Surrogate-model predictions

At the ML-r²SCAN+rVV10 level, 4H SiC(0001)A on P63/mmc LiO(0001) shows a work of separation W_sep of 4.5 J/m².
According to ML-r²SCAN+rVV10, TiC(100) (Fm-3m) on top of TaN(10-10) (P-6m2) has a work of separation W_sep of 1 J/m².
According to ML-r²SCAN+rVV10, Pm-3m HoTl(110) on P63/mmc Ho(10-10) has a work of separation W_sep of 2.1 J/m².
According to ML-r²SCAN+rVV10, Ni3B(001) (Pnma) on top of TaB(010) (Cmcm) has a work of separation W_sep of 5.8 J/m².
According to ML-r²SCAN+rVV10, Al2O3(01-12) (R-3c) on top of SrMg2N2(10-11) (P-3m1) has a work of separation W_sep of 1.6 J/m².
At the ML-r²SCAN+rVV10 level, TaSe3(001) (P21/m) on top of NiBr2(0001) (R-3m) (remark: this method failed a lab check: work of separation) shows a work of separation W_sep of 0.2 J/m².
At the ML-r²SCAN+rVV10 level, CoSi2(110) (Fm-3m) on top of PdCu3(100) (Pm-3m) shows a work of separation W_sep of 3.5 J/m².
At the ML-r²SCAN+rVV10 level, Cu2CdSiTe4(103) (I-42m) on top of GeTe(11-20) (R3m) shows a work of separation W_sep of 0.4 J/m².
According to ML-r²SCAN+rVV10, Fd-3m Co3O4(110) on I4mm BaSrTi2O6(100) [perovskite (110)] has a work of separation W_sep of 2.4 J/m².
At the ML-r²SCAN+rVV10 level, YZn(100) (Pm-3m) on top of Y2C3(100) (I-43d) shows a work of separation W_sep of 2.4 J/m².
At the ML-r²SCAN+rVV10 level, LaH2(111) (Fm-3m) on top of GaAs(111)B (F-43m) (remark: this method failed a lab check: work of separation) shows a work of separation W_sep of 2 J/m².
According to ML-r²SCAN+rVV10, NiSi2(110) (Fm-3m) on top of Bi2GeO5(100) (Cmc21) (remark: this method failed a lab check: work of separation) has a work of separation W_sep of 1.4 J/m².
At the ML-r²SCAN+rVV10 level, P63/mmc C(0001) on P4/nmm CuMnAs(100) shows a work of separation W_sep of 0.4 J/m².
According to ML-r²SCAN+rVV10, CuAu(101) on Ti-ended Ti3SiC2(0001) (312 MAX structure) (remark: this method has passed no lab check, and failed one on pairs that react) has a work of separation W_sep of 4 J/m².
According to ML-r²SCAN+rVV10, Nb(111) (Im-3m) on top of CuS2(100) (Pa-3) has a work of separation W_sep of 5.1 J/m².
At the ML-r²SCAN+rVV10 level, NbRh3(111) (Pm-3m) on top of GdGaO3(110) (Pnma) (remark: this method failed a lab check: work of separation) shows a work of separation W_sep of 2.3 J/m².
According to ML-r²SCAN+rVV10, RbO(001) (Immm) on top of As2S3(010) (P21/c) has a work of separation W_sep of 0.4 J/m².
According to ML-r²SCAN+rVV10, TaTe2(20-1) (C2/m) on top of MgF2(100) (P42/mnm) (remark: this method failed a lab check: work of separation) has a work of separation W_sep of 0.2 J/m².
At the ML-r²SCAN+rVV10 level, Fm-3m DyH2(110) on P21/m Zn3Mo2O9(001) (remark: this method failed a lab check: work of separation) shows a work of separation W_sep of 1.8 J/m².